Estimated by a model fitted to DFT

With surrogate hybrid DFT (HSE06), we obtain for diffusion of interstitial manganese in tetragonal titanium(IV) oxide (TiO2) (I41/amd) (anatase, charge state +1) a migration barrier of 0.92 eV. With ML-predicted hybrid DFT (HSE06), we obtain for Sc on Ga's site next to a vacancy of Zn in InGaZnO4 (P2/m) (an ordered alloy) an E_b (energy cost of separating the pair) for (Sc(Ga)–V(Zn))^{2-} from Sc(Ga)^{0} + V(Zn)^{2-} of 0.11 eV.